Surrogate-model predictions

A complex of O at a Hf site and interstitial Ni in polar orthorhombic HfO2 was studied in estimated HSE06, where its binding energy (positive if they attract) (between neutral defects) equals 2.36 eV. Within ML-HSE06, S occupying one N site as a nearest neighbour of a vacant Ga site in wurtzite GaN is found to have an energy gain upon S_N(+1) + v_Ga(-2) → S_N–v_Ga(-1) of 2.58 eV.